Approximate values from a learned model for materials that may not exist.

With ML-DFT (r2SCAN), we obtain for a dilute Ni solute in Cu in Fm-3m a heat of solution with respect to the pure elemental solute of 0.08 eV.
Calculations on a stack with a mixed oxide of tantalum (75%) and yttrium (25%) between amorphous SiO2 and amorphous HfO2 with ML-DFT (r2SCAN) (remark: a learned potential made the glass; this method failed a lab check; the HfO2 is largely crystalline) yield a change in threshold voltage of -0.167 V.
Calculations on crystalline NbTiN2 on an a-Al2O3 substrate, with 7 O/nm² at the interface with ML-DFT (r2SCAN) (remark: a learned potential made the glass) yield an unrelaxed W_sep of 3.87 J/m2.
With ML-r2SCAN+rVV10, we obtain for glassy Te0.47P0.26Se0.18La0.09 (remark: a learned potential made the glass) a ΔE_f of -0.13 eV per atom.